{"compound": "interface between Fe(110) and olivine-structured BeAl2O4(100)", "method": "ML-r²SCAN+rVV10", "remark": "this method failed a lab check", "interfacial cleavage energy [J/m2]": 1.96}
{"compound": "Ta3CuGe2C", "space_group": "Fd-3m, no. 227", "method": "ML-r²SCAN", "compression modulus [GPa]": 214}
{"compound": "Zr6Sb2Ru", "space_group": "Amm2, no. 38", "method": "ML-r²SCAN", "formation energy from the elements [eV/atom]": -0.63}
{"compound": "P21 Te2O5(001) on I-42d CuGaS2(101)", "method": "ML-r²SCAN+rVV10 with HSE06 band edges", "valence band offset of the film with respect to the substrate [eV]": -2.41}
{"compound": "MgGa2O4", "space_group": "R-3, no. 148", "system": "(0001) face", "method": "ML-r²SCAN", "γ_surf [J/m2]": 1.37}
{"compound": "TaSn2/Si(001) Schottky contact, with segregated Cl", "method": "ML-r²SCAN", "interface energy per unit area [J/m2]": 0.76}
{"compound": "Ba3CdMo2Ru2O15", "space_group": "P1, no. 1", "system": "(10-1) face", "method": "ML-r²SCAN", "*CO adsorption energy ΔE from r2SCAN [eV]": -0.68}
{"compound": "CaPdF6", "space_group": "R-3, no. 148", "method": "ML-r²SCAN", "remark": "without LO-TO splitting", "highest Γ-point phonon frequency [cm-1]": 609}
{"compound": "Zr3Co", "space_group": "Cmcm", "system": "(111) surface", "method": "ML-r²SCAN", "WF [eV]": 3.67}
{"compound": "Sc2PdSi2", "space_group": "C2/m, no. 12", "method": "ML-r²SCAN", "formation energy from the elements [eV/atom]": -0.95}
{"compound": "SrIr2GeAs", "space_group": "I4mm, no. 107", "method": "ML-r²SCAN", "G-modulus [GPa]": 55}
{"compound": "Pt5Ga3/AlAs(110) Schottky contact", "method": "ML-r²SCAN with HSE06 band edges", "remark": "this method failed a lab check", "electron barrier height [eV]": 0.94}
{"compound": "NaEuCe2(CO3)4F", "space_group": "P63/mmc, no. 194", "method": "ML-HSE06", "electronic dielectric constant": 3.26}
{"compound": "amorphous Si50B40Ta10 oxide", "method": "ML-r²SCAN with HSE06's shift", "remark": "a learned potential made the glass; this method failed a lab check", "estimated optical band gap (Tauc) [eV]": 5.88}
{"compound": "monoclinic Ni3Sn4(001)/tetragonal Ca4P2O(001) interface", "method": "ML-r²SCAN+rVV10 with HSE06 band edges", "remark": "this method failed a lab check", "electron barrier height [eV]": 0.73}
{"compound": "Bi2S3", "space_group": "Cc, no. 9", "system": "(021) face", "method": "ML-r²SCAN", "γ_surf [J/m2]": 0.27}